Learned estimates of DFT results for possibly hypothetical materials (not first-principles results):

When C10H10SbN11 in Cmc21 is calculated with ML-r²SCAN+rVV10, the mh* is 9.5 m0.

We ran ML-r²SCAN+rVV10 on trigonal Cs2GdHoS4 in #164 and found that its mh* is 1.30 m0.

We ran ML-r²SCAN+rVV10 on C12H8Br2N4Ni in P1 and found that its mh* is 4.4 m0.

We ran ML-r²SCAN+rVV10 on orthorhombic B6H10 in #36 and found that its mh* is 3.02 m0.

When triclinic C13H22STi2 in #2 is calculated with ML-r²SCAN+rVV10, the mh* is 11.0 m0.

We ran ML-r²SCAN+rVV10 on InGeTaS5 in P21/c and found that its mh* is 1.42 m0.

We ran ML-r²SCAN+rVV10 on monoclinic Cl2H2Sn in #4 and found that its mh* is 1.16 m0.

When monoclinic GeN4SiZn2 in #8 is calculated with ML-DFT-r2SCAN, the mh* is 1.10 m0.